A fitted model's guesses for materials that may not exist (not calculations)

PdRhIr2 in C2/m by ML-r²SCAN → unscreened plasma energy of the conduction electrons 7.22 eV
MgNiPd4In2 in P4/mmm by ML-r²SCAN → unscreened plasma energy of the conduction electrons 4.43 eV